Formula, Space group, Theory, Linear pressure coefficient of Eg [meV/GPa]
ordered Zn0.75Cd0.25S, P-43m, ML-r²SCAN, 52
Ag6Cl8Sr, R-3, ML-r²SCAN, 11